These calculated values have been blurred a little, so none is exact

zircon-type hafnium orthosilicate, interstitial Cl diffusion, singly positive / approximate r²SCAN (remark: The lowest form's or the saddle's largest moves, in the smaller cell and then in HSE06, add up to over 0.8 Å, so HSE06's value is less sure) / migration barrier along [0 0 1] 0.26 eV
θ-aluminum oxide, diffusion of Al-site Ge via Al vacancies, doubly negative / approximate HSE / migration barrier along [0 1 0] 3.43 eV